ML-r2SCAN+rVV10 predicts that Ba2Cd3Ru (space group Cm) has a shear modulus of 13.3 GPa.